## hexagonal gallium molybdenum nitride (GaMo3N4) [P63mc], (10-11) slab
ML-PBEsol results
surface energy: 2.1 J/m2

## I4/mmm Sr2ZnN2(001) deposited on F-43m InP(111)A, lattice match 2
ML-r²SCAN+rVV10 with HSE06 band edges results
valence offset (film less substrate): 0.1 eV